Estimated by a model fitted to DFT

Calculations on the fcc Al (100)/tetragonal CuGaS₂ (110) interface with ML-r2SCAN+rVV10 (remark: this method failed a lab check: work of separation) yield an ideal work of separation of 0.91 J m⁻².
With ML-r2SCAN+rVV10, we obtain for the rhombohedral RbSmO₂ (0001)/rhombohedral Sb₂TeSe₂ (0001) interface an ideal work of separation of 0.34 J m⁻².
Calculations on the fcc Rh (111)/tetragonal SrHCl (001) interface with ML-r2SCAN+rVV10 (remark: this method failed a lab check: work of separation) yield an ideal work of separation of 0.65 J m⁻².
Calculations on the brookite-type TiO₂ (110)/K (110) interface with ML-r2SCAN+rVV10 (remark: this method failed a lab check: a work of adhesion's change between two substrates) yield an ideal work of separation of 1.26 J m⁻².